Surrogate-model predictions

ML-estimated r2SCAN+rVV10 gives Fm-3m Pd(100) deposited on P4/nmm CaHI(001) (remark: this method failed a lab check: work of separation) a work of separation of 0.83 J m-2.

ML-estimated r2SCAN+rVV10 predicts that Pm-3m Ni3Si(111) deposited on P63/mmc BaAgSb(0001) (remark: this method failed a lab check: work of separation) has a work of separation of 0.92 J m-2.